Machine-learning estimates, not calculations

Calculations on an I4/mcm Mo₂B(101)/P6₃/mmc Ti₃AlC₂(0001) stack with ML-estimated r²SCAN+rVV10 yield an interface separation energy of 4.74 J m⁻².
With ML-estimated r²SCAN+rVV10, we obtain for Fm-3m Th(100) on Pnma Cr3C2(100) an interface separation energy of 3.47 J m⁻².
Calculations on a Fm3̄m K₂SnCl₆(111)/R3̄m KSmS₂(0001) stack with ML-estimated r²SCAN+rVV10 yield an interface separation energy of 0.28 J m⁻².
Calculations on a Pbam Ru₅Si₃(010)/Pmmn RuB₂(110) stack with ML-estimated r²SCAN+rVV10 yield an interface separation energy of 4.59 J m⁻².
With ML-estimated r²SCAN+rVV10, we obtain for Pnma ZrGe(001) on Pnma Pt3Ge2(100) an interface separation energy of 3.16 J m⁻².
With ML-estimated r²SCAN+rVV10, we obtain for R-3m CuInO2(11-20) on P-62m SrAs(10-10) an interface separation energy of 1.6 J m⁻².
With ML-estimated r²SCAN+rVV10, we obtain for a Pm3̄m NdCd(111)/Pm3̄m SrTiO₃(100) stack (remark: this method failed a lab check: work of separation) an interface separation energy of 2.31 J m⁻².
With ML-estimated r²SCAN+rVV10, we obtain for a P6₃/mmc Ta₂GaC(0001)/P6/mmm NbAu₂(101̄1) stack an interface separation energy of 4.67 J m⁻².
With ML-estimated r²SCAN+rVV10, we obtain for a Fm3̄m NbN(100)/I4₁/amd Zr₉S₂(001) stack an interface separation energy of 3.21 J m⁻².
With ML-estimated r²SCAN+rVV10, we obtain for Pm-3m Sc3InN(110) on Pm-3m NbIr3(110) an interface separation energy of 3.97 J m⁻².
Calculations on TiAl(101) on MoSi2(101) (molybdenum disilicide structure) with ML-estimated r²SCAN+rVV10 (remark: this method has passed no lab check, and failed one on pairs that react) yield a work of interfacial separation per unit area of 3.46 J m⁻².
Calculations on I4/mcm CoSn2(110) on Pm-3m Fe4N(111) with ML-estimated r²SCAN+rVV10 yield an interface separation energy of 3.54 J m⁻².